Output of a DFT surrogate:

| crystal | space group | method | result |
|---|---|---|---|
| Na$_2$CeInS$_4$ (10-1) | No. 10 | ML-r²SCAN | mean of the two principal surface stresses (tension positive) 0.75 N/m |
| Cs$_3$Mg$_5$InSn$_4$Ge | No. 7 | ML-r2SCAN shifted to the HSE06 gap | E$_{onset}$ (direct absorption, α = 1/μm) 0.81 eV |